Estimates for ideal, clean interfaces

When Fm-3m ScSe(100) grown on P6$_{3}$/mcm Zr$_{5}$Al$_{3}$C(10-10) is calculated with ML-predicted r2SCAN+rVV10, the separation work is 1.47 J/m².
When P-62m Pt$_{2}$Ge(10-10) grown on R-3c Ni$_{3}$C(11-23) is calculated with ML-predicted r2SCAN+rVV10, the separation work is 3.62 J/m².
When La(001)/TiC(110) (rock salt type) is calculated with ML-predicted r2SCAN+rVV10 (remark: this method has passed no lab check, and failed one on pairs that react), the ideal work of separation (W$_{sep}$) is 3.29 J/m².
When Fm-3m Ir(110) grown on Pnma Cr$_{3}$C(011) is calculated with ML-predicted r2SCAN+rVV10, the separation work is 6.11 J/m².
When Ba(110)/BeAl$_{2}$O$_{4}$(101) (olivine type) is calculated with ML-predicted r2SCAN+rVV10 (remark: this method failed a lab check: a work of adhesion's change between two substrates), the ideal work of separation (W$_{sep}$) is 1.23 J/m².
When Ibam Ba$_{2}$ZnAs$_{2}$(110) grown on Pnnm FeAs$_{2}$(001) is calculated with ML-predicted r2SCAN+rVV10, the separation work is 1.07 J/m².
When I4/mcm Ta$_{5}$Ge$_{3}$(110) grown on Fm-3m HfO$_{2}$(110) is calculated with ML-predicted r2SCAN+rVV10 (remark: this method failed a lab check: work of separation), the separation work is 2.68 J/m².
We ran ML-predicted r2SCAN+rVV10 on Na(110)/YAlO$_{3}$(010) (orthorhombic perovskite type) (remark: this method failed a lab check: a work of adhesion's change between two substrates) and found that its ideal work of separation (W$_{sep}$) is 1.78 J/m².
We ran ML-predicted r2SCAN+rVV10 on the HfO2(010) [Pbca]/orthorhombic Ag2BaSnSe4(001) interface and found that its separation work is 1.22 J/m².
When Fm-3m Yb(111) grown on Fm-3m Au(100) is calculated with ML-predicted r2SCAN+rVV10, the separation work is 3.01 J/m².
When P6/mmm MgB$_{2}$(10-10) grown on Pm-3m NdB$_{6}$(111) is calculated with ML-predicted r2SCAN+rVV10, the separation work is 2.62 J/m².
When I-4 Ti3Ge(101) on R-3m Ba3V2O8(0001) is calculated with ML-predicted r2SCAN+rVV10 (remark: this method failed a lab check: work of separation), the separation work is 1.25 J/m².
When I4/mmm Pr2O2Te(101) on I4/mmm Sr2TiO4(110) is calculated with ML-predicted r2SCAN+rVV10, the separation work is 0.82 J/m².
When F-43m CdTe(110) grown on Fddd Sc$_{2}$Te$_{3}$(001) is calculated with ML-predicted r2SCAN+rVV10, the separation work is 0.36 J/m².
We ran ML-predicted r2SCAN+rVV10 on Fm-3m PbF$_{2}$(111) grown on F-43m AlSb(111)A and found that its separation work is 1.24 J/m².
When P6$_{3}$/mmc Co(10-11) grown on Pm-3m ScPt(110) is calculated with ML-predicted r2SCAN+rVV10, the separation work is 3.27 J/m².
When Fm-3m Rh(111) grown on Pm-3m BaMoO$_{3}$(110) is calculated with ML-predicted r2SCAN+rVV10, the separation work is 1.82 J/m².
When I4/mmm TiAl$_{3}$(001) grown on I4/mmm HfH$_{2}$(101) is calculated with ML-predicted r2SCAN+rVV10, the separation work is 2.95 J/m².
We ran ML-predicted r2SCAN+rVV10 on P4/mmm FePt(001) grown on P2$_{1}$/c Ca$_{3}$WO$_{6}$(001) (remark: this method failed a lab check: work of separation) and found that its separation work is 1.45 J/m².
When Fm-3m NbN(100) on Fm-3m Rb2S(110) is calculated with ML-predicted r2SCAN+rVV10 (remark: this method failed a lab check: work of separation), the separation work is 0.66 J/m².
We ran ML-predicted r2SCAN+rVV10 on Fd-3m LaNi$_{2}$(111) grown on R-3c Ga$_{2}$O$_{3}$(0001) (remark: this method failed a lab check: work of separation) and found that its separation work is 3.21 J/m².
We ran ML-predicted r2SCAN+rVV10 on Fm-3m HfN(100) grown on Fd-3m Pd$_{13}$Te$_{3}$(100) and found that its separation work is 3.21 J/m².
When Pm-3m Ti$_{3}$AlC(100) grown on I4/mmm Pt$_{2}$Si(100) is calculated with ML-predicted r2SCAN+rVV10, the separation work is 3.46 J/m².
We ran ML-predicted r2SCAN+rVV10 on C2/m SrBi2O4(100) on Pnma GaO2H(100) and found that its separation work is 0.33 J/m².